Within ML-r2SCAN with HSE06's shift, amorphous B58Mo23Hf19 oxide (remark: a learned potential made the glass; this method failed a lab check) is found to have a predicted Tauc-plot optical bandgap of 4.28 eV.
Within ML-r²SCAN, B12OS (R3m, No. 160) is found to have an ε∞ of 6.42.
Within an ML model of the study of a defect (r2SCAN, against HSE06's band edges, with one trapped carrier's self-interaction removed), hydrogen in an interstitial position (H_i) in Ca2Ge7O16 (P-4b2, No. 117) (remark: further charges may be stable) is found to have a defect formation enthalpy at mid-gap EF under the growth conditions most favourable to the defect of 0.04 eV.
Within ML-r2SCAN+rVV10, a-Ta0.66Zr0.14Al0.13La0.07Ox (remark: a learned potential made the glass) is found to have an E_form of -3.19 eV per atom.
Within ML-r²SCAN, Ag3Mn2Na3O7 (P2_1, No. 4) is found to have a formation energy from the elements of -1.38 eV per atom.
the Zn(0001)–BaO-terminated BaZrO3(001) (cubic perovskite structure) interface was studied in ML-r2SCAN+rVV10 (remark: this method failed a lab check), where its W_sep equals 0.77 J/m^2.
Rh3SnBi (Pnma) was studied in ML-r²SCAN, where its predicted Eg equals 0.00 eV.
MgSe5Zn4 (P3m1, No. 156) was studied in ML-r²SCAN, where its ion-clamped dielectric constant (r²SCAN) equals 5.79.
KHg2Cl5 (P21/m) was studied in ML-r2SCAN+rVV10, where its average electron effective mass equals 0.57 m_e.
the NiRb2S4V(131) surface (Fddd, No. 70) (from the bulk band edges) was studied in ML-r2SCAN+rVV10, where its valence band maximum below the vacuum level equals 4.41 eV.
Within ML-r2SCAN+rVV10, the (11-22) surface of AgRuS3 (P3m1) is found to have a WF of 5.39 eV.
Rb2MnSe3 (Cmcm) was studied in ML-r²SCAN, where its modulus of rigidity equals 8.6 GPa.
Within an ML model of the study of a defect (r2SCAN, against HSE06's band edges), sodium in an interstitial position (Na_i) in dimagnesium carbide (Mg2C) (Fm-3m, No. 225) (remark: further charges may be stable) is found to have a defect formation enthalpy at mid-gap EF under the growth conditions most favourable to the defect of 2.84 eV.
GaHf6Nb6Si2Zn (P2/m, No. 10) was studied in ML-r²SCAN, where its predicted Eg equals 0.00 eV.
An erbium substitutional on arsenic (Er_As) in AsAuO4 (C2/c, No. 15) was studied in ML-HSE (remark: further charges may be stable; 4f levels left out), where its (+/0) level relative to the valence band maximum equals 0.85 eV.
A phosphorus substitutional on selenium (P_Se) in ScSe3Si (R-3, No. 148) was studied in ML-HSE (remark: further charges may be stable), where its (0/-) level relative to the valence band maximum equals 1.02 eV.
Within ML-r²SCAN, CdLiPS4 (I-4, No. 82) is found to have a bulk modulus B0 of 28.2 GPa.
Within an ML model of the study of adsorption in HSE06 (starting from r2SCAN's structures), the (10-11) surface of Ta5CN4 (P63/mmc) is found to have a ΔE_O* (HSE06) of -2.34 eV.
FeGa3Ge4Sr2 (P-4m2, No. 115) was studied in ML-r²SCAN, where its predicted Eg equals 0.00 eV.
a-Si–Sb–Te–Se (17 at.% Si, 13 at.% Sb, 47 at.% Te and 23 at.% Se) was studied in ML-r2SCAN with HSE06's shift (remark: a learned potential made the glass; this method failed a lab check), where its predicted Tauc-plot optical bandgap equals 1.13 eV.
Na4Ca2SiP4 (Cc) was studied in ML-r2SCAN+rVV10, where its predicted Eg equals 1.37 eV.
Within ML-r2SCAN+rVV10, amorphous Ta31B29Si25Hf15 oxide (remark: a learned potential made the glass) is found to have a modulus of elasticity of 67 GPa.
β-erbium disilicate was studied in ML-r²SCAN, where its αV/3 at 300 K equals 1.6 ppm/K.
crystalline MoPd on top of ZrO2 was studied in ML-r²SCAN (remark: a learned potential made the glass), where its unrelaxed Wad equals 2.40 J/m^2.